## rhombohedral CdRhF$_{6}$ in R-3, #148
ML-r2SCAN results
formation energy: -2.0 eV per atom

## monoclinic Sr$_{2}$SnGe$_{3}$(VS$_{4}$)$_{6}$ in Cm, #8
ML-r²SCANh results
predicted band gap: 1.6 eV